Estimates, from a fitted model

props['SiBeAs2']['ML-estimated forbidden gap'] = '1.6 electronvolts'
Gd4AlSbS9 has a room-temperature ML-estimated band gap of 2.3 electronvolts.
Ca2Bi1.5La0.5O5? ML-estimated fundamental gap is 3.27 electron volts.
The ML-estimated band gap of K0.77Rb0.23PdI3 lies near 1.23 electron volts.
ML-estimated band-gap energy of MnIn2BaS5 at 300 K: 2.0 eV
Inset: Cd3NdSb3; ML-estimated band gap = 0.08 eV.
ML-estimated bandgap [BaCaSe0.4O1.6] = 4.44 electronvolts
Moreover, Zn0.8Mn0.2Te has an ML-estimated band gap energy of 2.3 electronvolts.
Figure 3. Structure of Ge0.9Sn0.1O2, whose ML-estimated bandgap is 4.51 eV.
The ML-estimated energy gap characteristic of BaAg2GeTe3Se (P1) is 1.42 electronvolts.
Take the ML-estimated band-gap energy of calcium trisulfide to be 2.53 eV.
InVTe | ML-estimated bandgap | 0.55 eV